# A fitted model's guesses (not first-principles results)

* amorphous Al₀.₆Si₀.₄O₁.₀₃N₀.₄₄/InAs insulator-semiconductor interface: ML-r2SCAN with hybrid band edges (remark: a learned potential made the glass; this method failed a lab check) CBO (Al₀.₆Si₀.₄O₁.₀₃N₀.₄₄ relative to InAs) 3.79 eV
* BiCuNa₂ (Cmcm): ML-r²SCAN high-frequency dielectric constant 13.5
* VCoSi–GaP(110) interface: ML-r²SCAN interfacial energy σ 1.61 J/m²
* a-Ta₂O₅–ZnO–La₂O₃ (34.6 mol% Ta₂O₅, 49.6 mol% ZnO, 15.8 mol% La₂O₃): ML-r²SCAN (remark: a learned potential made the glass) DC dielectric constant 19.4
* Hg₀.₂₅Mg₀.₇₅Se₀.₆₈₇₅Te₀.₃₁₂₅/GaP₁₋ₓAsₓ (x = 0.875) grown on GaSb(110): ML-HSE06 with spin–orbit coupling (remark: this method failed a lab check) CBO (GaP₀.₁₂₅As₀.₈₇₅ relative to Hg₀.₂₅Mg₀.₇₅Se₀.₆₈₇₅Te₀.₃₁₂₅) -0.71 eV
* TaCsTeO₆ (P312): ML-r2SCAN and HSE06 static relative permittivity 9.6
* Ir₃Ni₁₃Co₈In₃Y₃ (Pmm2): ML-r²SCAN estimated bandgap energy 0.00 eV
* AlMnBeBO₆ (P2₁): ML-HSE estimated bandgap energy 3.22 eV
* hafnium metal (P6₃/mmc), copper dissolved at low concentration: ML-r²SCAN dissolution energy from the elemental solute 0.66 eV
* TaN(10−11) (ε-TaN type) covered by Al₃Sc(111): ML-r2SCAN+rVV10 (remark: this method failed a lab check) work of interfacial separation per unit area 2.73 J/m²
* SrGa(BO3)F2 (P63/m), La on Sr's site, in the growth that favours it most: ML-r2SCAN with HSE06 band edges (remark: further charges may be stable) ΔHf (EF = E_VBM + Eg/2) -0.21 eV
* elemental silicon (P6₃/mmc), C_Si, at the chemical potential limit most favorable to the defect: ML-r2SCAN with HSE06 band edges (remark: further charges may be stable) ΔHf (EF = E_VBM + Eg/2) 2.15 eV